Surrogate-model predictions

Calculations on the +3 state of the interstitial La atom in bixbyite Sc2O3 with surrogate HSE06 yield a migration barrier of 2.36 eV.